Surrogate-model predictions

GaSb-I, vacant Sb site beside Ca in place of one Ga atom | ML-HSE06 (remark: shallow levels aren't counted) | ε(0/-2) − E_V 0.58 eV
Si-I, one Na atom in an interstitial position next to the K interstitial | ML-estimated HSE06 | binding energy when E_F lies at the valence band's top -0.27 eV
o-HfO2 (Pca21), W_Hf substitution beside beryllium in place of one hafnium atom | ML-predicted HSE06 | binding energy (positive if they attract) (Be_Hf(-2) + W_Hf(-1) → Be_Hf–W_Hf(-3)) -0.07 eV
SiC, H on the Si site paired with a Si vacancy in charge state -1, 3C | ML-estimated r2SCAN | diffusion barrier 3.99 eV
theta-Al2O3, F at a site normally held by O as a nearest neighbour of the O_Al substitutional defect | ML-predicted HSE06 | binding energy (positive if they attract) (F_O(+1) + O_Al(+2) → F_O–O_Al(+3)) -0.21 eV
ZnO (P63mc), Ga_i^+1, wurtzite | ML-r2SCAN | migration enthalpy 0.85 eV
monoclinic ZrO2, first-neighbour pair formed by a single Ba atom replacing Zr and one As atom in place of a host Zr atom | estimated HSE06 (remark: shallow levels aren't counted) | charge transition level (-3/-5) below the conduction band minimum 0.19 eV
quartz (SiO2) (P3221), F at a site normally held by O in the first coordination shell of Na substituting for Si | surrogate HSE06 | neutral binding energy 7.05 eV
Hf0.5Zr0.5O2 in hafnia's polar orthorhombic form, with Hf and Zr in alternate (001) planes, nearest-neighbor pair of Mg in place of one Hf atom and In substituting for Zr | ML-estimated HSE06 | binding energy at E_F = mid-gap -0.21 eV